Estimated by a model fitted to DFT

| formula | case | functional | result |
|---|---|---|---|
| zinc-blende ZnSe | 0 state of interstitially diffusing Sn | estimated r2SCAN | migration barrier 0.71 eV |
| 4H-SiC | Bi substituting Si and migrating via a Si vacancy, q = +2 | ML-predicted HSE06 | kinetic barrier to long-range diffusion 6.96 eV |